Estimates, from a fitted model

For each compound: ML-estimated band gap E_g [eV]; ML-estimated bulk modulus B [gigapascals]; ML-estimated highest optical phonon frequency [cm-1]
Te0.96S0.04 (space group R-3m): 0.35 21.5 190
W0.65Mo0.35Se2: 1.6 47.6 340
HSbTe0.6Se1.4: 1.1 22.2 1300
K0.9Rb0.1CdAs: 0.49 29.9 190
Ca3Si0.39Ge0.61O (space group Imma): 0.8 66 410
Mg3Ta2O8: 5.1 144 850
SrHgSe2: 1.6 39.6 180
Na2KBr3: 6.9 18.4 160
In0.095Ga0.615Ge0.285Cu0.645S2: 2.2 60 420
GeIn5Si8: 0.76 68 380
NiAs0.1P0.9H7O6: 4.7 41.2 3200
ScBi2BO5: 2.8 87 1200
Sb2Te5: 0.48 26.3 180
LaGe3N5 (space group P212121): 3.2 144 890
EuIrS3: 0.9 99 370
ZnBi1.96Sb0.04O6: 1.7 147 680
CsGe2Sb3: 0.40 25.7 240
Cs2CdSi3Se8: 2.8 18.4 500
Cs4PtBr6: 2.4 13.0 190
Ba2GeSe0.5Te3.5: 1.1 25.2 250
SrSi7As0.1Sb9.9: 0.61 40.6 400
Na0.99Ag0.01RhO2: 1.8 130 550
Ni0.93Mg0.07O: 3.8 192 500
K5Pb6SeBr21: 2.8 14.4 190
LiLaGeS4: 3.2 42.2 450
Sr2PdO2Cl1.97I0.03 (space group I4/mmm): 1.4 67 490
RbNb3Se2O12: 3.5 57 970
Sn3P0.6As0.4O4F3: 3.7 20.0 1000
Ba1.6378Sr0.0862H2.447Cl: 3.3 31.2 940
C0.89N0.11: 2.5 123 1800
HoVCu2O6: 2.2 89 910
Zn0.9Pb0.1Se: 2.2 57 220